Properties predicted by machine learning for real and hypothetical materials (not calculations).

[ML-r2SCAN] Ni2RhSb (I-4m2), (103) face: work function = 4.57 eV
[ML-r2SCAN] Mn2FeSn3 (Cmmm), (021) face: work function = 4.33 eV
[ML-r2SCAN] Hf17O9N10 (C2/m), (20-5) surface: work function = 2.45 eV
[ML-r2SCAN] Tc2FeSi (Fm-3m), (221) surface: work function = 4.51 eV
[ML-r2SCAN] Pd4MgAs3 (Imm2), (100) face: work function = 4.74 eV
[ML-r²SCAN+rVV10] YAs (yttrium arsenide) (P63/mmc), (10-11) face: work function = 2.95 eV
[ML-r2SCAN] K3Au2In5 (Ibam), (010) surface: work function = 2.71 eV
[ML-r2SCAN] Y4B3 (P-31m), (0001) face: work function = 3.56 eV
[ML-r2SCAN] MgFe4Ga (P-3m1), (0001) face: work function = 3.86 eV
[ML-r2SCAN] CuSn2 (P6222), (11-20) surface: work function = 4.26 eV
[ML-PBEsol] SrCuGe (P63/mmc), (0001) face: work function = 1.73 eV
[ML-r2SCAN] NaRh5P3 (Pnma), (001) face: work function = 3.71 eV
[ML-r2SCAN] BaIn2 (Fd-3m), (110) face: work function = 3.23 eV
[ML-r2SCAN] Ti17CrAl6 (Amm2), (100) face: work function = 4.00 eV
[ML-r2SCAN] CaAgPb (Pnma), (100) surface: work function = 2.62 eV
[ML-r2SCAN] CoNiPd2 (Fm-3m), (110) face: work function = 4.72 eV
[ML-PBEsol] K2Ce5Cu2Te6 (P-3m1), (10-15) face: work function = 3.07 eV
[ML-r2SCAN] Zr8CrCS11 (P2/m), (151) face: work function = 4.06 eV
[ML-r2SCAN] ScMn6Ag4 (R-3m), (01-12) face: work function = 3.92 eV
[ML-r2SCAN] Ce3NpTe4 (P-3m1), (0001) face: work function = 3.86 eV
[ML-r²SCAN+rVV10] Y5AsP5 (C2/m), (001) face: work function = 4.63 eV
[ML-r2SCAN] CuSn2O6 (P42/mnm), (100) face: work function = 7.08 eV
[ML-r²SCAN+rVV10] La8FeCo2 (C2/m), (100) surface: work function = 2.67 eV
[ML-PBEsol] MgTi3N (Pm-3m), (111) surface: work function = 4.47 eV